Rough figures, taken from calculations and perturbed at random.

Approximate HSE06 with spin–orbit coupling puts the VBO (first layer − the second layer) for Al0.875Ga0.125As0.5625P0.4375/In0.625Al0.375P, pseudomorphic on GaAs(110) at about -0.01 eV.
With exchange and correlation described by approximate HSE06 with spin–orbit coupling, the VBO (first layer − the second layer) for In0.5Al0.5P/Ge on GaAs(110) is about -1.30 eV.
For a system consisting of AlAs/GaAs0.25P0.75 on GaAs(001), the approximate HSE06 with spin–orbit coupling VBO (first layer − the second layer) is about -0.4 eV.
When La0.5Y0.5ScO3/LaAl0.5Sc0.5O3 on La0.5Y0.5ScO3(001) is treated with approximate dielectric-dependent hybrid with spin–orbit coupling, the VBO (first layer − the second layer) is about 0.1 eV.
At the approximate HSE06 with spin–orbit coupling level, the VBO (first layer − the second layer) for Al0.6875Ga0.3125Sb/Al0.25Ga0.75As0.0625Sb0.9375, pseudomorphic on InAs(001) is -0.37 eV.
We report the approximate HSE06 with spin–orbit coupling VBO (first layer − the second layer) for In0.375Al0.375Ga0.25As/GaAs0.625Sb0.375, pseudomorphic on GaAs0.9375Sb0.0625(001) as about -0.48 eV.
In approximate HSE06 with spin–orbit coupling, the VBO (first layer − the second layer) associated with Cd0.0625Zn0.9375O/Mg0.1875Zn0.8125O, pseudomorphic on GaN(0001) (remark: this method failed a lab check: barrier for holes) is -0.07 eV.
Next is Si0.09375Ge0.90625/Hg0.5Zn0.5S0.75Se0.25, pseudomorphic on Ge(110), where approximate HSE06 with spin–orbit coupling puts the VBO (first layer − the second layer) at 1.13 eV.
The approximate HSE06 with spin–orbit coupling value of the VBO (first layer − the second layer) for Hg0.3125Mg0.6875Se0.75Te0.25/Hg0.125Cd0.875Se, pseudomorphic on CdSe(001) is 0.1 eV.
